At the ML-r2SCAN meta-GGA level, ScP on InGaAs2(110) shows an areal energy density of the interface of 0.59 J m-2.

According to ML-r2SCAN meta-GGA, the Lu/6H-SiC (0001) interface has an areal energy density of the interface of 0.44 J m-2.